Machine-learning estimates, not calculations

[ML-estimated HSE06] ordered Hf0.5Zr0.5O2 (space group Pc), (Ca(Zr)–Mg(Hf)) defect complex, ordered mixed crystal (remark: shallow levels aren't counted): transition level above valence band (+1/0) = 0.69 eV